Calculated results with some random noise added

[approximate HSE06 hybrid DFT] orthorhombic HfO2 (hafnium oxide) in #29, hydrogen at an interstitial site paired with hydrogen at an interstitial site: transition level below conduction band (0/-2) = 1.91 eV
[approximate HSE06 hybrid DFT] monoclinic ZrO2 in P21/c, Ge on Zr's site next to N on O's site: binding energy (positive if they attract) (Ge_Zr(0) + N_O(-1) → Ge_Zr–N_O(-1)) = 0.59 eV